Surrogate-model predictions

We ran surrogate r²SCAN+rVV10 on an orthorhombic Ti2Se (110)/cubic BAs (110) stack (remark: this method failed a lab check: work of separation) and found that its work of separation (WoS) is 3.02 J m-2.
We ran surrogate r²SCAN+rVV10 on a cubic ZrRu (111)/tetragonal Ag2BaGeS4 (100) stack (remark: this method failed a lab check: work of separation) and found that its work of separation (WoS) is 2.46 J m-2.
When Pnma Ni2Ge(100) on Pm-3m NdZn(100) is calculated with surrogate r²SCAN+rVV10, the work of separation (WoS) is 3.33 J m-2.
When Sr (001) on top of Ni2B (101) (CuAl2 type) is calculated with surrogate r²SCAN+rVV10 (remark: this method has passed no lab check, and failed one on pairs that react), the interfacial cleavage energy is 2.34 J m-2.
When a tetragonal BaHBr (001)/orthorhombic SrCO3 (101) stack is calculated with surrogate r²SCAN+rVV10, the work of separation (WoS) is 0.31 J m-2.
We ran surrogate r²SCAN+rVV10 on a cubic TbTe (100)/hexagonal NdGa2 (0001) stack and found that its work of separation (WoS) is 1.63 J m-2.
We ran surrogate r²SCAN+rVV10 on an orthorhombic Sb2S3 (100)/cubic Si (110) stack and found that its work of separation (WoS) is 1.18 J m-2.
We ran surrogate r²SCAN+rVV10 on a cubic LaRh2 (111)/hexagonal Mo2GaC (0001) stack and found that its work of separation (WoS) is 3.29 J m-2.
When Fm-3m PrN(100) on P42/nmc HfO2(100) is calculated with surrogate r²SCAN+rVV10, the work of separation (WoS) is 1.3 J m-2.
When an orthorhombic Cu2GeTe3 (010)/hexagonal Zr5Al3C (10-11) stack is calculated with surrogate r²SCAN+rVV10, the work of separation (WoS) is 2.24 J m-2.
We ran surrogate r²SCAN+rVV10 on P6222 TaGe2(0001) on P63/mmc Hf3Al3C5(0001) and found that its work of separation (WoS) is 2.94 J m-2.
We ran surrogate r²SCAN+rVV10 on a cubic TiTc (110)/orthorhombic Co2Si (101) stack and found that its work of separation (WoS) is 4.97 J m-2.
We ran surrogate r²SCAN+rVV10 on a cubic Au (110)/monoclinic Hf2Te (001) stack and found that its work of separation (WoS) is 1.74 J m-2.
When P-4m2 Si3Ge(110) [diamond structure (100)] on Fd-3m MgSc2S4(100) is calculated with surrogate r²SCAN+rVV10, the work of separation (WoS) is 1.47 J m-2.
We ran surrogate r²SCAN+rVV10 on a hexagonal YCo5 (10-10)/tetragonal Sn (110) stack and found that its work of separation (WoS) is 3.14 J m-2.
When a tetragonal CuAlS2 (110)/orthorhombic Ca3SiO (001) stack is calculated with surrogate r²SCAN+rVV10, the work of separation (WoS) is 1.28 J m-2.